{"formula": "BaSe", "sg": "F-43m, #216", "xc": "ML-r2SCAN+rVV10", "remark": "without LO-TO splitting", "highest optical phonon frequency at Γ [cm⁻¹]": 136}
{"formula": "Sr2BiCoMnO7", "sg": "Cm", "xc": "ML-r2SCAN+U", "remark": "without LO-TO splitting", "highest optical phonon frequency at Γ [cm⁻¹]": 658}
{"formula": "Nd3Ir3Se4", "sg": "Amm2, #38", "xc": "ML-r2SCAN+rVV10", "remark": "without LO-TO splitting", "highest optical phonon frequency at Γ [cm⁻¹]": 240}
{"formula": "Ba(OH)Br", "sg": "Pnma", "xc": "ML-r²SCAN", "remark": "without LO-TO splitting", "highest optical phonon frequency at Γ [cm⁻¹]": 3775}